Estimated by a model fitted to DFT

compound  functional  remark  result
PrMg(111) on Ti<sub>2</sub>GaN(0001)  ML-r²SCAN+rVV10  -  ideal work of separation (W<sub>sep</sub>) 2.58 J m⁻²
AlF<sub>3</sub>(11-20) on SrS(100)  ML-r²SCAN+rVV10  -  ideal work of separation (W<sub>sep</sub>) 0.63 J m⁻²
Sn(100) on Bi<sub>2</sub>O<sub>2</sub>S(011)  ML-r²SCAN+rVV10  this method failed a lab check: work of separation  ideal work of separation (W<sub>sep</sub>) 0.56 J m⁻²
ZrN(110) with a CuAu(101) overlayer  ML-r²SCAN+rVV10  this method has passed no lab check, and failed one on pairs that react  separation work 2.82 J m⁻²
tetragonal Nb5Se4(100) deposited on cubic K2PtCl6(100)  ML-r²SCAN+rVV10  this method failed a lab check: work of separation  ideal work of separation (W<sub>sep</sub>) 0.22 J m⁻²
TeO<sub>2</sub>(101) with a Rh(001) overlayer  ML-r²SCAN+rVV10  this method failed a lab check: a work of adhesion's change between two substrates  separation work 1.26 J m⁻²
GeSe(100) on Ag<sub>2</sub>O(100)  ML-r²SCAN+rVV10  -  ideal work of separation (W<sub>sep</sub>) 1.44 J m⁻²
C2/m Ni3Sn4(001) on Pmmn Ag3Sn(100)  ML-r²SCAN+rVV10  -  ideal work of separation (W<sub>sep</sub>) 1.64 J m⁻²
I4/mmm TaNi2(001) on P63/mmc V2AlC(10-10)  ML-r²SCAN+rVV10  -  ideal work of separation (W<sub>sep</sub>) 2.75 J m⁻²
LiPd(10-10) on Ba<sub>3</sub>Nb<sub>2</sub>O<sub>8</sub>(01-12)  ML-r²SCAN+rVV10  this method failed a lab check: work of separation  ideal work of separation (W<sub>sep</sub>) 0.88 J m⁻²
Bi<sub>2</sub>O<sub>2</sub>Se(101) on cubic GeTe(111)  ML-r²SCAN+rVV10  -  ideal work of separation (W<sub>sep</sub>) 0.45 J m⁻²
C2/m Sc2Si2O7(010) on P63mc InN(10-10)  ML-r²SCAN+rVV10  -  ideal work of separation (W<sub>sep</sub>) 1.22 J m⁻²
TiW(100) [bcc (100)] on BaMoO<sub>3</sub>(100)  ML-r²SCAN+rVV10  -  ideal work of separation (W<sub>sep</sub>) 3.6 J m⁻²
SrAg<sub>5</sub>(10-10) on TaSb<sub>2</sub>(10-1)  ML-r²SCAN+rVV10  -  ideal work of separation (W<sub>sep</sub>) 1.64 J m⁻²
Hf<sub>2</sub>Te(100) on Nb<sub>5</sub>Ge<sub>3</sub>(110)  ML-r²SCAN+rVV10  -  ideal work of separation (W<sub>sep</sub>) 2.57 J m⁻²
wurtzite CuI(10-10) on GeS<sub>2</sub>(001)  ML-r²SCAN+rVV10  -  ideal work of separation (W<sub>sep</sub>) 0.16 J m⁻²
Mo<sub>2</sub>C(010) on AgTaF<sub>6</sub>(001)  ML-r²SCAN+rVV10  this method failed a lab check: work of separation  ideal work of separation (W<sub>sep</sub>) 1.61 J m⁻²
Sr<sub>2</sub>Ru<sub>3</sub>O<sub>10</sub>(100) on V(110)  ML-r²SCAN+rVV10  -  ideal work of separation (W<sub>sep</sub>) 4.29 J m⁻²
P6/mmm TaB2(0001) on R-3m RbSmO2(10-14)  ML-r²SCAN+rVV10  this method failed a lab check: work of separation  ideal work of separation (W<sub>sep</sub>) 1.31 J m⁻²
VB(010) on Mn<sub>2</sub>Au(001)  ML-r²SCAN+rVV10  -  ideal work of separation (W<sub>sep</sub>) 4.4 J m⁻²
Pm-3m CuAu3(100) on P212121 BaGeO3(001)  ML-r²SCAN+rVV10  this method failed a lab check: work of separation  ideal work of separation (W<sub>sep</sub>) 0.82 J m⁻²
Cu<sub>2</sub>HgSiTe<sub>4</sub>(001) on cubic CsPbBr<sub>3</sub>(100)  ML-r²SCAN+rVV10  -  ideal work of separation (W<sub>sep</sub>) 0.41 J m⁻²
BiOCl(001) on AgScSe<sub>2</sub>(10-10)  ML-r²SCAN+rVV10  -  ideal work of separation (W<sub>sep</sub>) 0.35 J m⁻²
Cd<sub>2</sub>GeAs<sub>4</sub>(001) on Cs<sub>2</sub>SnCl<sub>6</sub>(100)  ML-r²SCAN+rVV10  -  ideal work of separation (W<sub>sep</sub>) 0.19 J m⁻²